Estimates for ideal, clean interfaces

ML-r2SCAN+rVV10 run on Im-3m Ta(110) on a C2/c LuNbO4(110) substrate (remark: this method failed a lab check: work of separation) finished: work of interfacial separation = 1.5 J m-2
ML-r2SCAN+rVV10 run on C2/c BiVO4(11-1) on a P-3m1 ZrSe2(0001) substrate finished: work of interfacial separation = 0.3 J m-2
ML-r2SCAN+rVV10 run on Cmc21 Zn2PN3(100) on a F-43m GaP(110) substrate finished: work of interfacial separation = 1 J m-2
ML-r2SCAN+rVV10 run on Pm-3m LaSn3(110) on Fd-3m PrPt2(111) finished: work of interfacial separation = 2.7 J m-2
ML-r2SCAN+rVV10 run on Im-3m Na(110) on a P21/c TaON(11-1) substrate (remark: this method failed a lab check: work of separation) finished: work of interfacial separation = 1 J m-2
ML-r2SCAN+rVV10 run on Fd-3m C(111) on a F-43m AlP(110) substrate finished: work of interfacial separation = 3.1 J m-2
ML-r2SCAN+rVV10 run on P63/mcm Hf5Al3N(10-11) on a P63/mmc Be(0001) substrate finished: work of interfacial separation = 2.9 J m-2
ML-r2SCAN+rVV10 run on I4/mmm CaO2(001) on a F-43m AgI(100) substrate finished: work of interfacial separation = 0.3 J m-2
ML-r2SCAN+rVV10 run on Pmmn Cu3Al(001) on a P6/mmm HfB2(0001) substrate finished: work of interfacial separation = 4.4 J m-2
ML-r2SCAN+rVV10 run on P63/mmc CaIn2P2(0001) on an Immm K2PtS2(011) substrate finished: work of interfacial separation = 0.7 J m-2
ML-r2SCAN+rVV10 run on TiSi(210) (FeB type) with a Co(0001) overlayer (remark: this method has passed no lab check, and failed one on pairs that react) finished: work of separation (WoS) = 3.8 J m-2
ML-r2SCAN+rVV10 run on P42/mnm NiF2(100) on a P42/mnm TiO2(100) substrate finished: work of interfacial separation = 2.2 J m-2
ML-r2SCAN+rVV10 run on P-3m1 HfSe2(0001) on I41/amd CaCrO4(100) finished: work of interfacial separation = 0.3 J m-2
ML-r2SCAN+rVV10 run on Im-3m Ta(110) on P63/mmc Co(0001) finished: work of interfacial separation = 4.9 J m-2
ML-r2SCAN+rVV10 run on Imm2 Cu2SnTe3(121) on Fm-3m PbSe(111) (remark: this method failed a lab check: work of separation) finished: work of interfacial separation = 0.6 J m-2
ML-r2SCAN+rVV10 run on Ta2Si(112) (CuAl2 type) with a RuAl(110) overlayer (remark: this method has passed no lab check, and failed one on pairs that react) finished: work of separation (WoS) = 4.2 J m-2
ML-r2SCAN+rVV10 run on P21/m TaSe3(10-1) on a P4/mmm FeNi(001) substrate finished: work of interfacial separation = 1.5 J m-2
ML-r2SCAN+rVV10 run on Fm-3m ScN(100) on a P63mc BeO(10-10) substrate finished: work of interfacial separation = 0.8 J m-2
ML-r2SCAN+rVV10 run on F-43m NiMnSb(100) on a Pm-3m MgAg(100) substrate finished: work of interfacial separation = 2.4 J m-2
ML-r2SCAN+rVV10 run on P63/mmc Re(10-10) on Immm RbO(011) (remark: this method failed a lab check: work of separation) finished: work of interfacial separation = 0.6 J m-2
ML-r2SCAN+rVV10 run on Cmc21 Ca3Ti2O7(100) on a Fm-3m NaCl(100) substrate finished: work of interfacial separation = 1 J m-2
ML-r2SCAN+rVV10 run on P-3m1 PtSe2(0001) on a Fm-3m Rh(100) substrate finished: work of interfacial separation = 2.1 J m-2
ML-r2SCAN+rVV10 run on Fm-3m LaMg3(111) on an I4/mcm CsN3(110) substrate (remark: this method failed a lab check: work of separation) finished: work of interfacial separation = 0.5 J m-2
ML-r2SCAN+rVV10 run on I4/mmm Ba2SnO4(001) on a P63/mmc LaSeF(10-10) substrate finished: work of interfacial separation = 0.8 J m-2